At the ML-r2SCAN level, the CdS(0001)/Cr₃Si interface shows a specific interface energy γi of 1.47 J m⁻². At the ML-r2SCAN level, the AlGaSb₂(001)/ZrPt₃ interface shows a specific interface energy γi of 0.45 J m⁻². At the ML-r2SCAN level, the c-BN(110)/PdCu interface shows a specific interface energy γi of 3.71 J m⁻². At the ML-r2SCAN level, the GaSb(001)/Cr interface shows a specific interface energy γi of 1.61 J m⁻². According to ML-r2SCAN, the 6H-SiC(0001)/Ni₃Ge interface has a specific interface energy γi of 1.25 J m⁻². At the ML-r2SCAN level, the SiGe(001)/LaPt₂ interface shows a specific interface energy γi of -0.06 J m⁻². According to ML-r2SCAN, the ZnO(0001)/ZrC interface has a specific interface energy γi of -3.65 J m⁻². At the ML-r2SCAN level, Tb on CdS(10-10) shows a specific interface energy γi of -4.18 J m⁻². At the ML-r2SCAN level, the c-BN(001)/Ni₄B₃ interface shows a specific interface energy γi of 4.02 J m⁻². According to ML-r2SCAN, YIr on diamond(111) has a specific interface energy γi of 2.74 J m⁻². At the ML-r2SCAN level, the InGaAs₂(110)/NiP interface shows a specific interface energy γi of 1.05 J m⁻². According to ML-r2SCAN, the Ge(111)/NbZn₃ interface has a specific interface energy γi of 0.94 J m⁻². According to ML-r2SCAN, the Si(110)/V₂C interface, with W segregation has a specific interface energy γi of 1.17 J m⁻². According to ML-r2SCAN, the Ge(111)/FeCo₂Si interface has a specific interface energy γi of 2.01 J m⁻². According to ML-r2SCAN, ScPd2Ga on AlGaN2(000-1) has a specific interface energy γi of 0.63 J m⁻². At the ML-r2SCAN level, the ZnO(0001)/WN interface shows a specific interface energy γi of -1.50 J m⁻². According to ML-r2SCAN, V on H-terminated diamond(110) has a specific interface energy γi of 1.71 J m⁻². At the ML-r2SCAN level, VSi2 on CdSe(0001) shows a specific interface energy γi of 1.48 J m⁻². According to ML-r2SCAN, the InAs(110)/V₂C interface has a specific interface energy γi of 1.42 J m⁻². According to ML-r2SCAN, CuAl on Ga2AsP(110) has a specific interface energy γi of 1.08 J m⁻². According to ML-r2SCAN, TiNi2Ga on c-BN(110) has a specific interface energy γi of 3.41 J m⁻². At the ML-r2SCAN level, the Si(001)/TiAl₃ interface, with B segregation shows a specific interface energy γi of 1.07 J m⁻². At the ML-r2SCAN level, the BeTe(110)/ScPt interface shows a specific interface energy γi of 0.13 J m⁻². At the ML-r2SCAN level, Mo2B on Ga2AsSb(001) shows a specific interface energy γi of 1.52 J m⁻². According to ML-r2SCAN, the SiGe(001)/LaZn interface has a specific interface energy γi of -1.02 J m⁻². At the ML-r2SCAN level, the H-terminated diamond(110)/CoSn₂ interface shows a specific interface energy γi of -0.40 J m⁻². At the ML-r2SCAN level, the InAs(001)/HfNi₂Ga interface shows a specific interface energy γi of 0.48 J m⁻². At the ML-r2SCAN level, NbO on Ga2AsP(001) shows a specific interface energy γi of -0.27 J m⁻². At the ML-r2SCAN level, the 3C-SiC(001)/Ta₃Sn interface shows a specific interface energy γi of 1.81 J m⁻². At the ML-r2SCAN level, the Si(110)/Ru₂B₃ interface, with Sc segregation shows a specific interface energy γi of 0.16 J m⁻². At the ML-r2SCAN level, the Ga₂AsSb(110)/Pd₅In₃ interface shows a specific interface energy γi of 0.48 J m⁻². According to ML-r2SCAN, the Ge(111)/Ta₂AlC interface has a specific interface energy γi of 0.64 J m⁻².